Approximate values: calculated results with some random noise added.

Within approximate r2SCAN, the segregation energy normalized by the number of defects for the Ru(10-14) GB with one S_Ru at the expanded site and another at the compressed site comes to about -2.27 eV.
For a Σ9(114) grain boundary in Cu with S for its roomy atom, approximate r²SCAN (Ansatz, on a learned potential's structure, coarse mesh) gives the segregation energy normalized by the number of defects as 0.06 eV.
Result for the second variant of the (10-14) grain boundary in ruthenium with oxygen occupying interstice 2, approximate LDA (VASP, on a learned potential's structure, mesh ang: 32) level, segregation energy normalized by the number of defects: about -2.35 eV.
The segregation energy normalized by the number of defects for a Σ13(134) grain boundary in tungsten with hydrogen segregated to interstitial site 2, according to approximate r2SCAN, is -1.08 eV.
Within the approximate LDA (VASP, on a learned potential's structure) approximation, the segregation energy normalized by the number of defects for a Σ5(210) rhodium grain boundary with boron occupying interstitial position 1 takes the value about -1.69 eV.
The approximate r2SCAN segregation energy normalized by the number of defects for a Σ5(310) copper grain boundary with carbon occupying interstitial position 2 is about -0.76 eV.
According to approximate r2SCAN, the segregation energy normalized by the number of defects for the (10-12) ruthenium grain boundary containing an interstitial sulfur impurity in cavity 1 equals about -1.5 eV.
Going by approximate r²SCAN (Ansatz, on a learned potential's structure, mesh ang: 32), the segregation energy normalized by the number of defects for a Σ19(116) W grain boundary with B at interstitial sites 1 and 2 should be about -3.42 eV.
Question: For a Σ9(221) boundary in molybdenum with sulfur segregated to interstitial site 2, what is the segregation energy normalized by the number of defects in approximate r2SCAN? Answer: -2.59 eV.
The approximate r²SCAN (VASP, on a learned potential's structure, coarse mesh) functional places the segregation energy normalized by the number of defects for a Σ5 twist (100) grain boundary in Mo, second form, with its tight atom taken out at -1.6 eV.
Checked the approximate r²SCAN (VASP, on a learned potential's structure, cutoff ev: 450, mesh ang: 32, semicore: True) segregation energy normalized by the number of defects for the Σ3(112) GB in Mo with interstitial C at site 2 in a 3× supercell and got -1.3 eV.
The approximate r²SCAN (Ansatz, relaxing) prediction for the segregation energy normalized by the number of defects of a Σ3 (111) twin boundary in tungsten with sulfur replacing the host atom at the crowded site is -3.2 eV.
Evaluating the segregation energy normalized by the number of defects for the C-doped Co Σ27(115) grain boundary (compact substitutional site) with approximate r2SCAN gives about -0.8 eV.
Checked the approximate r2SCAN segregation energy normalized by the number of defects for a Σ9(221) grain boundary in Ir with P in hole 1 and got -1.45 eV.
